ML estimates for real and hypothetical materials (not simulated directly).

ML-r2SCAN+rVV10 predicts that monolayer Bi2Se3 in contact with VN(100) has an unrelaxed work of separation W_sep of 0.56 J m-2. ML-r2SCAN+rVV10 predicts that monolayer SnSe2 in contact with Td-WTe2 has an unrelaxed work of separation W_sep of 0.25 J m-2. ML-r2SCAN+rVV10 predicts that monolayer TiS3 in contact with ZrC(100) has an unrelaxed work of separation W_sep of 0.69 J m-2. ML-r2SCAN+rVV10 gives monolayer MoS2 in contact with Td-WTe2 an unrelaxed work of separation W_sep of 0.27 J m-2. ML-r2SCAN+rVV10 predicts that monolayer MoTe2 in contact with MoSi2(110) has an unrelaxed work of separation W_sep of 0.92 J m-2. ML-r2SCAN+rVV10 gives monolayer MoSe2 in contact with NbS2 an unrelaxed work of separation W_sep of 0.36 J m-2. ML-r2SCAN+rVV10 gives monolayer GaS in contact with Mg(0001) an unrelaxed work of separation W_sep of 0.21 J m-2. ML-r2SCAN+rVV10 gives monolayer InSe in contact with Sb(01-12) an unrelaxed work of separation W_sep of 0.30 J m-2. ML-r2SCAN+rVV10 gives monolayer WSi2N4 in contact with ZrSiSe an unrelaxed work of separation W_sep of 0.31 J m-2. ML-r2SCAN+rVV10 predicts that monolayer MoSe2 in contact with ZrSiS has an unrelaxed work of separation W_sep of 0.30 J m-2. ML-r2SCAN+rVV10 gives monolayer α-In2Se3 (tetrahedral In down) in contact with CoSi2(110) an unrelaxed work of separation W_sep of 0.82 J m-2. ML-r2SCAN+rVV10 predicts that monolayer PdS2 in contact with Ni(100) has an unrelaxed work of separation W_sep of 2.70 J m-2. ML-r2SCAN+rVV10 gives monolayer WSSe (Se side down) on Au(110) an unrelaxed work of separation W_sep of 0.73 J m-2. ML-r2SCAN+rVV10 predicts that monolayer HfSe2 in contact with Cu(111) has an unrelaxed work of separation W_sep of 0.88 J m-2. ML-r2SCAN+rVV10 predicts that monolayer MoS2 in contact with HfN(100) has an unrelaxed work of separation W_sep of 1.52 J m-2. ML-r2SCAN+rVV10 gives monolayer MoSi2N4 on Cd(0001) an unrelaxed work of separation W_sep of 0.35 J m-2. ML-r2SCAN+rVV10 gives monolayer Sb2Te3 in contact with Ag(100) an unrelaxed work of separation W_sep of 0.85 J m-2. ML-r2SCAN+rVV10 gives monolayer MoSSe (Se side down) in contact with Ti(10-10) an unrelaxed work of separation W_sep of 2.78 J m-2. ML-r2SCAN+rVV10 predicts that monolayer GeS on CuZn(110) has an unrelaxed work of separation W_sep of 0.93 J m-2. ML-r2SCAN+rVV10 predicts that monolayer MoS2 in contact with Pd(100) has an unrelaxed work of separation W_sep of 1.66 J m-2. ML-r2SCAN+rVV10 gives monolayer PdSe2 in contact with Cu(111) an unrelaxed work of separation W_sep of 1.87 J m-2. ML-r2SCAN+rVV10 gives monolayer HfSe2 on Ta2Se an unrelaxed work of separation W_sep of 0.38 J m-2. ML-r2SCAN+rVV10 predicts that monolayer h-BN on ZrSiS has an unrelaxed work of separation W_sep of 0.28 J m-2. ML-r2SCAN+rVV10 gives monolayer InSe in contact with Mo(111) an unrelaxed work of separation W_sep of 4.24 J m-2. ML-r2SCAN+rVV10 predicts that monolayer WSe2 in contact with 1T-TaSe2 has an unrelaxed work of separation W_sep of 0.30 J m-2. ML-r2SCAN+rVV10 predicts that monolayer BiOCl on Cr(110) has an unrelaxed work of separation W_sep of 1.52 J m-2. ML-r2SCAN+rVV10 predicts that monolayer α-In2Se3 (tetrahedral In down) in contact with Ga(010) has an unrelaxed work of separation W_sep of 0.47 J m-2. ML-r2SCAN+rVV10 gives monolayer WS2 in contact with Ti2CCl2 an unrelaxed work of separation W_sep of 0.30 J m-2. ML-r2SCAN+rVV10 predicts that monolayer SnSe in contact with PdBi2 has an unrelaxed work of separation W_sep of 0.46 J m-2. ML-r2SCAN+rVV10 predicts that monolayer α-In2Se3 (octahedral In down) on Sb(0001) has an unrelaxed work of separation W_sep of 0.29 J m-2. ML-r2SCAN+rVV10 gives monolayer ZrS2 in contact with V(100) an unrelaxed work of separation W_sep of 4.18 J m-2. ML-r2SCAN+rVV10 predicts that monolayer InSe on Pd(110) has an unrelaxed work of separation W_sep of 1.36 J m-2.